Li4CoBr5 (No. 139) by ML-r²SCAN+rVV10 -> estimated lowest direct energy gap with spin–orbit effects 1.88 eV
K5Lu9Bi12P2Au10 (No. 122) by ML-r2SCAN meta-GGA -> estimated lowest direct energy gap with spin–orbit effects 0.26 eV
SrBiTaO6 (P-31c) by ML-r2SCAN meta-GGA -> estimated lowest direct energy gap with spin–orbit effects 2.29 eV
AgBi2CuO2Se2 (No. 115) by ML-r2SCAN meta-GGA -> estimated lowest direct energy gap with spin–orbit effects 0.54 eV
NaPbSbBr6 (P312) by ML-HSE06 hybrid DFT -> estimated lowest direct energy gap with spin–orbit effects 2.61 eV
Ta2Mo2O11 (No. 166) by ML-HSE06 hybrid DFT -> estimated lowest direct energy gap with spin–orbit effects 3.98 eV
Li3AgS2 (R-3m) by ML-r2SCAN meta-GGA -> estimated lowest direct energy gap with spin–orbit effects 3.16 eV
Rb2NaCo(CN)6 (P21/c) by ML-r2SCAN meta-GGA -> estimated lowest direct energy gap with spin–orbit effects 5.14 eV
Cs2AcYS4 (No. 10) by ML-HSE06 hybrid DFT -> estimated lowest direct energy gap with spin–orbit effects 3.12 eV
CsPbO2(OH) (No. 2) by ML-r2SCAN meta-GGA -> estimated lowest direct energy gap with spin–orbit effects 2.14 eV
CsNH (P1) by ML-r²SCAN+rVV10 -> estimated lowest direct energy gap with spin–orbit effects 1.52 eV
Ra2Sn4Sb3Se3Cl15 (No. 1) by ML-HSE06 hybrid DFT -> estimated lowest direct energy gap with spin–orbit effects 2.36 eV
C10H7NO2 (No. 2) by ML-r2SCAN meta-GGA -> estimated lowest direct energy gap with spin–orbit effects 2.37 eV
Bi2Ga2Co2O9 (No. 55) by ML-r2SCAN meta-GGA -> estimated lowest direct energy gap with spin–orbit effects 1.38 eV
NASICON-type CsHf2(PO4)3 by ML-HSE06 hybrid DFT -> estimated lowest direct energy gap with spin–orbit effects 7.06 eV
KPtVS4 (No. 136) by ML-HSE06 hybrid DFT -> estimated lowest direct energy gap with spin–orbit effects 2.22 eV
TePbI6 (P-1) by ML-HSE06 hybrid DFT -> estimated lowest direct energy gap with spin–orbit effects 1.79 eV
MgSb2Te4 (C2/m) by ML-HSE06 hybrid DFT -> estimated lowest direct energy gap with spin–orbit effects 0.86 eV
ReSbCl4 (No. 79) by ML-r²SCAN+rVV10 -> estimated lowest direct energy gap with spin–orbit effects 1.27 eV
RbAg2IrCl6 (No. 166) by ML-HSE06 hybrid DFT -> estimated lowest direct energy gap with spin–orbit effects 3.57 eV
AgLa5Te8 (C2) by ML-r²SCAN+rVV10 -> estimated lowest direct energy gap with spin–orbit effects 0.96 eV
Ag3Ga3Te4Se2 (No. 9) by ML-r²SCAN+rVV10 -> estimated lowest direct energy gap with spin–orbit effects 0.63 eV
NaKPbCl4 (No. 74) by ML-HSE06 hybrid DFT -> estimated lowest direct energy gap with spin–orbit effects 4.13 eV
ZnCd3SnBi2Se8 (No. 15) by ML-HSE06 hybrid DFT -> estimated lowest direct energy gap with spin–orbit effects 0.97 eV
PbB2S4 (No. 66) by ML-r2SCAN meta-GGA -> estimated lowest direct energy gap with spin–orbit effects 2.12 eV
K2H2Se (No. 15) by ML-r²SCAN+rVV10 -> estimated lowest direct energy gap with spin–orbit effects 3.76 eV
CsRh(SO4)2 (No. 2) by ML-HSE06 hybrid DFT -> estimated lowest direct energy gap with spin–orbit effects 3.73 eV
NaBaScCl6 (No. 163) by ML-HSE06 hybrid DFT -> estimated lowest direct energy gap with spin–orbit effects 5.73 eV
La2UO6 (No. 71) by ML-r2SCAN meta-GGA -> estimated lowest direct energy gap with spin–orbit effects 1.94 eV
LiK2PbCl5 (No. 36) by ML-r²SCAN+rVV10 -> estimated lowest direct energy gap with spin–orbit effects 3.51 eV
RbCaBrCl2 (P4mm) by ML-HSE06 hybrid DFT -> estimated lowest direct energy gap with spin–orbit effects 6.06 eV
Cs2CdO2 (No. 139) by ML-r2SCAN meta-GGA -> estimated lowest direct energy gap with spin–orbit effects 2.36 eV